Surrogate-model predictions

## zinc-blende InP, substitutional As on the In sublattice beside As replacing an In atom
ML-predicted HSE06 results
binding energy (positive if they attract) (Fermi level at the conduction band's bottom): 0.36 eV

## rutile TiO2, Ga on Ti's site next to interstitial Fe
ML-estimated HSE06 results
binding energy of the pair in charge state +1: 0.37 eV

## 3C-SiC, In on C's site next to Te on C's site
ML-estimated HSE06 results
remark: shallow levels aren't counted
E(+2/+1) − E_VBM: 0.85 eV

## monoclinic ZrO2 (space group P21/c), carbon in place of one oxygen atom paired with lutetium replacing a zirconium atom
surrogate HSE06 results
E_B (neutral): 2.93 eV

## wurtzite GaN, Be_Ga-H_i pair
ML-HSE06 results
binding energy evaluated at mid-gap: 1.64 eV

## HfZrO4 (space group Pc), one C atom in place of a host O atom and Mn on the Hf sublattice side by side, an ordered alloy
estimated HSE06 results
pair binding energy (C_O(+6) + Mn_Hf(-2) → C_O–Mn_Hf(+4)): 3.79 eV

## SiGe (space group F-43m), migration of interstitial sulfur, ordered zinc-blende, charge -2
ML-r2SCAN results
migration barrier: 1.19 eV

## LaAlO3 (space group R-3c), Sb migration by the interstitial mechanism, rhombohedral, charge +5
surrogate r2SCAN results
rate-limiting migration barrier: 2.83 eV

## BN (space group F4̄3m), complex of vanadium at an interstitial site and Be at an interstitial site
ML-estimated DFT-HSE06 results
complex binding energy (Beᵢ[+] + vanadiumᵢ[+] ⇌ (Beᵢ–vanadiumᵢ)[2+], energy released on pairing): 0.96 eV

## SnO, +2 state of W_int, tetragonal
ML-predicted HSE06 results
energy barrier for diffusion (excluding formation): 1.26 eV

## bixbyite Y2O3, Mg on Y's site next to interstitial Li
surrogate HSE06 results
remark: shallow levels aren't counted
+1/0 ionization level above the VBM: 0.65 eV

## monoclinic HfO2 (space group P21/c), interstitial F with substitutional Nb on the Hf site as its nearest neighbour
ML-estimated HSE06 results
stabilization energy of the pair in Nb_Hf(0) + F_i(-1) → Nb_Hf–F_i(-1): 0.14 eV

## β-Ga2O3, Cl-on-O substitution in the first coordination shell of Se occupying one O site
ML-predicted HSE06 results
remark: shallow levels aren't counted
+5/+3 level, VBM-referenced: 0.47 eV

## cubic AlAs, nearest-neighbour configuration of substitutional La on the Al site and one Ni atom in an interstitial position
ML-HSE06 results
binding energy of the 0 complex: 0.19 eV

## rutile SnO2 (space group P42/mnm), single Y atom replacing Sn and Nb on the Sn sublattice on neighbouring sites
ML-estimated HSE06 results
binding energy of the complex formed via Nb_Sn(+1) + Y_Sn(-1) → Nb_Sn–Y_Sn(0): 0.77 eV

## wurtzite AlN (space group P63mc), Ti at an Al site paired with a Na_i interstitial
ML-HSE06 results
binding energy (positive if they attract) (Ti_Al(-1) + Na_i(+1) + e⁻ → Ti_Al–Na_i(-1)): 1.21 eV

## zinc-blende GaAs, phosphorus replacing an arsenic atom paired with interstitial beryllium
surrogate HSE06 results
remark: shallow levels aren't counted
transition level below conduction band (+2/0): 0.44 eV

## diamond cubic Si, Pd_Si substitutional defect and the Li_i defect on neighbouring sites
ML-predicted HSE06 results
defect-pair binding energy for Pd_Si(-1) + Li_i(+1) → Pd_Si–Li_i(0): 0.68 eV

## La2O3 (space group P-3m1), P migration by the interstitial mechanism, hexagonal, charge +1
ML-predicted r2SCAN results
long-range migration barrier: 1.21 eV

## InGaZnO4 (space group P2/m), La_In-Sn_Zn pair, an ordered alloy
ML-HSE06 results
neutral binding energy: 0.04 eV

## bixbyite Sc2O3, first-neighbour pair formed by a single Ta atom replacing Sc and one Se atom in place of a host O atom
surrogate HSE06 results
remark: shallow levels aren't counted
+2/+1 ionization level above the VBM: 4.34 eV

## wurtzite ZnO, Na at an interstitial site in the first coordination shell of the Hf-on-Zn substitution
ML-predicted HSE06 results
energy lowering upon pairing, Hf_Zn(+2) + Na_i(+1) + e⁻ → Hf_Zn–Na_i(+2): -0.96 eV

## germanium, As_Ge-Au_Ge complex
ML-predicted HSE06 results
binding energy of the complex formed via As_Ge(+1) + Au_Ge(-2) + e⁻ → As_Ge–Au_Ge(-2): 0.93 eV

## W (space group Im-3m), O_W–V_W complex, bcc
ML-r2SCAN results
kinetic barrier to long-range diffusion: 1.78 eV